Approximate values: calculated results with some random noise added.

Checked the approximate HSE06 valence band step from Ge to GaAs for the interface between the GaAs film and the Ge(001) substrate and got about -0.92 eV.
For the valence band step from GaAs to AlAs for the interface of AlAs on GaAs(001), the approximate HSE06 value is -0.36 eV.
For the interface between the Si0.5Ge0.5 film and the Si(001) substrate (remark: the alloy is an ordered stand-in), approximate HSE06 gives the valence band step from Si to Si0.5Ge0.5 as about 0.5 eV.
For the valence band step from Si0.75Ge0.25 to Si of the interface of Si on Si0.75Ge0.25(001) (remark: the alloy is an ordered stand-in), approximate HSE06 yields 0.07 eV.
With the approximate HSE06 functional, the valence band step from Ge to GaAs for the interface of GaAs on Ge(001) works out to -0.8 eV.
Entry for the AlN/GaN(0001) interface: approximate r²SCAN valence band step from GaN to AlN = about -0.5 eV.
The approximate r²SCAN value of the valence band step from GaN to Al0.25Ga0.75N for the Al0.25Ga0.75N/GaN(0001) interface is about -0.1 eV.
With approximate r²SCAN, the valence band step from Ge to GaAs for the interface between the GaAs film and the Ge(001) substrate is about -0.9 eV.
The approximate HSE06 prediction for the valence band step from Si to Ge of the junction formed by a layer of Ge on (110)-oriented Si is about 0.76 eV.
Next is the interface of Si0.75Ge0.25 on Si(001) (remark: the alloy is an ordered stand-in), where approximate HSE06 puts the valence band step from Si to Si0.75Ge0.25 at 0.3 eV.
What does approximate r²SCAN give for the valence band step from In0.5Ga0.5As to In0.5Al0.5As of the In0.5Al0.5As/In0.5Ga0.5As(001) interface? -0.3 eV.
According to approximate r²SCAN, the valence band step from Si to Ge for the junction formed by a layer of Ge on (110)-oriented Si equals about 0.54 eV.
Q: What is the approximate r²SCAN valence band step from Ge to Si0.5Ge0.5 for the interface between the Si0.5Ge0.5 film and the Ge(001) substrate (remark: the alloy is an ordered stand-in)? A: -0.30 eV.
We consider the In0.25Ga0.75As/GaAs(001) interface, for which the approximate r²SCAN valence band step from GaAs to In0.25Ga0.75As is about 0.18 eV.
Within the approximate HSE06 approximation, the valence band step from Si0.75Ge0.25 to Si for the interface of Si on Si0.75Ge0.25(001) (remark: the alloy is an ordered stand-in) takes the value about -0.3 eV.
